ML-r2SCAN+rVV10 with HSE06 band edges predicts that a KBr(100) [Fm3̄m]/Na₂S(110) [Fm3̄m] heterostructure has a valence offset (film less substrate) of -1.59 eV.
ML-r2SCAN+rVV10 with HSE06 band edges gives a RuGe(100) [P2₁3]/ZnGeO₃(0001) [R3̄] heterostructure a valence offset (film less substrate) of 3.04 eV.
ML-r2SCAN+rVV10 with HSE06 band edges gives a SrTiO₃(100) [Pm3̄m]/CeO₂(111) [Fm3̄m] heterostructure a valence offset (film less substrate) of 0.43 eV.
ML-r2SCAN+rVV10 with HSE06 band edges gives a HfO₂(100) [Pca2₁]/BaCu₂Se₂(101) [Pnma] heterostructure a valence offset (film less substrate) of -3.74 eV.
ML-r2SCAN+rVV10 with HSE06 band edges gives a BaF₂(110) [Fm3̄m]/GaP(110) [F4̄3m] heterostructure a valence offset (film less substrate) of -5.11 eV.
ML-r2SCAN+rVV10 with HSE06 band edges predicts that I4/m XeIF7(001) on Fm-3m CaF2(111) has a valence offset (film less substrate) of -1.01 eV.
ML-r2SCAN+rVV10 with HSE06 band edges gives a CsPbBr₃(100) [Pm3̄m]/SrTiN₂(001) [P4/nmm] heterostructure a valence offset (film less substrate) of 0.41 eV.
ML-r2SCAN+rVV10 with HSE06 band edges gives a CsBr(110) [Pm3̄m]/Ba₂In₂O₅(100) [Ima2] heterostructure a valence offset (film less substrate) of -1.98 eV.
ML-r2SCAN+rVV10 with HSE06 band edges predicts that a CaMg₂Sb₂(0001) [P3̄m1]/Ba₃V₂O₈(0001) [R3̄m] heterostructure has a valence offset (film less substrate) of 4.57 eV.
ML-r2SCAN+rVV10 with HSE06 band edges gives a SrS(100) [Fm3̄m]/MgF₂(101) [P4₂/mnm] heterostructure a valence offset (film less substrate) of 4.78 eV.
ML-r2SCAN+rVV10 with HSE06 band edges predicts that a Tl₂PtCl₆(110) [Fm3̄m]/SrN₆(011) [Fddd] heterostructure has a valence offset (film less substrate) of -0.53 eV.
ML-r2SCAN+rVV10 with HSE06 band edges predicts that C2/m As2Te3(201) on P4/mmm Ca3BN3(110) has a valence offset (film less substrate) of -0.43 eV.
ML-r2SCAN+rVV10 with HSE06 band edges predicts that a Th₂N₂Te(101) [I4/mmm]/CaBr₂(100) [Pnnm] heterostructure has a valence offset (film less substrate) of 3.71 eV.
ML-r2SCAN+rVV10 with HSE06 band edges predicts that a Mg₂PN₃(100) [Cmc2₁]/BP(110) [F4̄3m] heterostructure has a valence offset (film less substrate) of 0.08 eV.
ML-r2SCAN+rVV10 with HSE06 band edges gives an Y₂MoO₆(010) [C2/c]/Ge(100) [Fd3̄m] heterostructure a valence offset (film less substrate) of -3.16 eV.
ML-r2SCAN+rVV10 with HSE06 band edges predicts that a CaPtO₃(001) [Cmcm]/CdSiAs₂(101) [I4̄2d] heterostructure has a valence offset (film less substrate) of -1.19 eV.